- interface of KNbO3 with PbTiO3 on a (001) YSc0.25In0.75O3 substrate: an ML model of a dielectric-dependent hybrid + SOC (remark: this method failed a lab check) conduction-band edge of PbTiO3 above that of KNbO3 0.44 eV
- Rb2Te2 in Pbam: ML-HSEsol (remark: without LO-TO splitting) maximum zone-center phonon frequency (no LO-TO splitting) 173 1/cm
- glassy Sn0.67Zr0.33O2: ML-r2SCAN with HSE06's shift (remark: a learned potential made the glass; this method failed a lab check) predicted E_Tauc 3.28 eV
- In8AuAg7O16 in P-6m2: ML-r²SCAN ε∞ (r2SCAN) 5.31
- SnCu2LaN in Cmcm, (131) surface plane: ML-RPBE adsorption energy of CO calculated with the RPBE functional -1.15 eV
- β-Al1.25In0.5Ga0.25O3/β-Al1.5In0.5O3 on β-Ga2O3(010): an ML model of a dielectric-dependent hybrid + SOC (remark: this method failed a lab check) conduction-band edge of β-Al1.5In0.5O3 above that of β-Al1.25In0.5Ga0.25O3 0.42 eV
- FeMoB in Pnma, neutral Mo vacancy, Mo-rich: ML-r²SCAN energy of formation 3.09 eV
- Zn2Ge2AsP3 in C2, (001) surface: an ML model of the study of adsorption in HSE06+D4 (starting from r2SCAN's structures) S* adsorption energy ΔE_ads (hybrid DFT, HSE06+D4) -0.78 eV
- Y3Sc3U2Ag2As8Au2 in R-3m, neutral U vacancy, U-rich: ML-r²SCAN energy of formation 2.50 eV
- MgV2O6 (magnesium metavanadate) in P2_1, neutral O vacancy, O-rich: ML-r²SCAN energy of formation 2.39 eV
- clinopyroxene manganese metagermanate: ML-r2SCAN+U mh* 5.9 m_e
- PtGe/N-terminated diamond(100) interface: ML-r²SCAN interface energy 3.85 J/m2